Estimates from a network trained on simulations for materials that may not exist.

Calculations on MgGa4Se5 (Cmcm, #63) with ML-HSE06+D3 yield a predicted SOC-corrected band gap of 1.9 eV.
With ML-r²SCAN, we obtain for I4AuF5 (Immm) a predicted SOC-corrected band gap of 0.3 eV.